{"formula": "amorphous W87Ga13", "xc": "ML-r²SCAN", "remark": "a learned potential made the glass", "density [g/cm³]": 16.65}